These calculated values have been blurred a little, so none is exact

Within approximate HSE06, Sn substituting for Hf paired with an extra H atom between lattice sites at nearest-neighbour distance in monoclinic HfO2 is found to have a CBM-referenced depth of ε(+1/-1) of 1.64 eV.
Within approximate HSE06, the nearest-neighbour pair of a vacant O site and the Zr-on-Sc substitution in bixbyite Sc2O3 is found to have a E_C − ε(+3/+2) of 2.89 eV.
A missing Zn atom beside a Mg atom occupying a Zn site in crystalline InGaZnO4, with Ga and Zn ordered in rows was studied in approximate HSE06 (remark: the host may rearrange around Mg_Zn–v_Zn(+1); a lower state of Mg_Zn–v_Zn(+1) may be missing), where its distance of the +1/-2 level below the conduction band equals 1.91 eV.
Within approximate HSE06, the tungsten vacancy in 2H-WSe2 is found to have a -2/-3 transition level relative to the CBM (downward) of -0.07 eV.
A nearest-neighbor pair of a H_i interstitial and substitutional Zn on the Al sublattice in α-Al2O3 was studied in approximate HSE06, where its transition level below conduction band (0/-2) equals 2.47 eV.
Ca on La's site next to Ca on La's site in rhombohedral LaAlO3 was studied in approximate HSE06, where its distance of the 0/-1 level below the conduction band equals 4.46 eV.
Within approximate HSE06, a complex of a vacant O site and C on the O sublattice at nearest-neighbour separation in beta-Ga2O3 [C2/m] is found to have a transition level below conduction band (0/-2) of 0.61 eV.
A single Ta atom replacing Mo and the S monovacancy side by side in 2H-MoS2 [P63/mmc] was studied in approximate HSE06 (remark: at or just beyond a band edge in HSE06), where its E_C − ε(0/-1) equals 1.75 eV.
Within approximate HSE06, a complex of lithium at a zinc site and nitrogen at a selenium site in zinc-blende ZnSe is found to have a transition level below conduction band (-1/-2) of 1.47 eV.
Within approximate HSE06, the B_Al-Zr_Al complex in wurtzite AlN is found to have a transition level below conduction band (+1/0) of 1.05 eV.
A complex of substitutional oxygen on the arsenic sublattice and silicon replacing an aluminum atom in zinc-blende AlAs was studied in approximate HSE06, where its distance of the +1/0 level below the conduction band equals 0.96 eV.
Phosphorus substituting for silicon beside carbon replacing a silicon atom in beta-Si3N4 [P63/m] was studied in approximate HSE06, where its depth of the 0/-1 level below the CBM equals 1.49 eV.
Within approximate HSE06, substitutional Ga on the In sublattice paired with a F_i interstitial in bixbyite In2O3 [Ia-3] (remark: Ga_In–F_i(+1) can rearrange into a lower defect; Ga_In–F_i(+1) is lower with its parts further apart; Ga_In–F_i can rearrange into a lower defect) is found to have a distance of the +1/0 level below the conduction band of 2.13 eV.